ML estimates for real and hypothetical materials (not first-principles results).

Formula  Space group  System  Theory  Remark  Result
KSr12CaHf3P13  P-1  -  ML-DFT (r2SCAN)  -  optical dielectric constant calculated with r2SCAN 6.57
Ca$_3$AlP$_3$ (calcium aluminum phosphide)  Cmce  vanadium on the Al site  ML-hybrid DFT (HSE06)  further charges may be stable  (0/-) defect level above the top of the valence band 1.51 eV
sodium monophosphide  P2$_1$2$_1$2$_1$  N on the P site, in the growth environment that most promotes this defect  ML-r²SCAN with HSE06 band edges  further charges may be stable  formation energy (E$_F$ = E$_g$/2) 1.79 eV
Lu$_4$Pu$_3$Al$_7$Co$_2$ intermetallic  R-3m  -  ML-DFT (r2SCAN)  -  elastic shear modulus 56 GPa